Estimates, from a fitted model

# ML-estimated band gap [eV]; ML-estimated ΔH_f [eV/at.]; ML-estimated Debye temperature [K]; ML-estimated highest phonon frequency ω_max [cm⁻¹]
FeAg(WO4)2: 2.2 -1.86 337 935
Sn0.85Cd0.15Te: 0.27 -0.31 189 72.1
YbCrS3: 1.0 -1.52 332 359
Sr0.95Ba0.05SnO3: 4.2 -2.60 511 755
NaLaGeS4: 3.3 -1.46 242 422
SrCeCuS3: 1.9 -1.95 283 305
Cu2ZnSn0.57Ge0.43S4: 1.7 -0.58 323 381
Ti0.99Te0.01O2: 3.2 -3.24 747 828
Fe2BAs3S12: 1.7 -0.28 256 645
La2Pb1.8Ca0.2O7: 2.6 -2.45 361 645
Ho(SbS2)2: 1.3 -0.96 232 326
SrMgSO: 4.2 -2.56 383 536
Rb2PtI5.9Br0.1: 1.3 -0.88 111 187
La4Co(SbS5)2: 1.1 -1.60 260 365
SmZn3P3: 0.59 -0.75 353 332
F-43m Ga0.75In0.25As: 1.1 -0.37 308 263
Na3Ta9(TeO8)4: 3.9 -2.50 362 960
CdSiMo2As6: 0.72 -0.25 328 446
Y3Bi3PbS6O4: 1.0 -1.78 237 498
Rb2RuCl6: 1.7 -1.51 155 346
Sr1.98Mg0.02NiMoO6: 2.1 -2.51 432 825
Cs2AgBiBr5.9I0.1: 2.2 -1.25 136 178
SmNF3: 5.6 -3.19 308 1175
Tl4Cu3Bi9S17: 0.66 -0.35 183 299
P21/m Ba2Te2S11C2: 2.7 -0.64 193 982
P2Se0.5S2.5: 2.7 -0.22 212 563
Er2Cr6Te9WS6: 0.38 -0.77 215 374
KMn2As3O10: 3.4 -1.79 391 947
Sr4PrFe3O12: 0.74 -2.54 451 640
CaO1.05S1.95Zr: 2.7 -2.61 374 586
Te2Mo3Se7F10: 1.9 -1.43 184 571
TlAlBr3: 3.8 -1.20 112 415